Properties predicted by machine learning (not calculations):

When a Cu3Au(111) coating on LaScO3(001) (orthorhombic perovskite type) is calculated with ML-r²SCAN+rVV10 with HSE06 band edges, the Schottky barrier Φ_n is 2.68 eV.
When a H interstitial (H_{i}) in Hf2TiS6 in C2/m is calculated with ML-DD-RSH-CAM (remark: further charges may be stable), the trap level E_t − E_v (0/+) is 1.11 eV.
We ran ML-DD-r²SCANH with spin-orbit coupling on CaZnS2 in P-4m2 and found that its predicted E_gap is 3.99 eV.
We ran an ML model of the study of adsorption in HSE06 (starting from r²SCAN's structures) on a (001)-oriented Ti8Nb3TaO26 surface in P2/m and found that its adsorption energy E_ads of H at the HSE06 level is -0.03 eV.
We ran ML-r²SCAN+rVV10 on amorphous Y50Lu22Sc15Ti13 oxide (remark: a learned potential made the glass) and found that its Young's modulus is 118 GPa.
When amorphous ZnO–Ta2O5 (91.9 mol% ZnO, 8.1 mol% Ta2O5) is calculated with ML-r²SCAN+rVV10 (remark: a learned potential made the glass), the formation energy is -1.91 eV atom⁻¹.
We ran ML-r²SCAN+rVV10 on amorphous La0.51Si0.4Zr0.09O1.45N0.2 (remark: a learned potential made the glass) and found that its volumetric mass density is 5.03 g/cm³.
When CsFeSe2 in C2/c is calculated with ML-DFT (r2SCAN), the r2SCAN high-frequency relative permittivity is 5.26.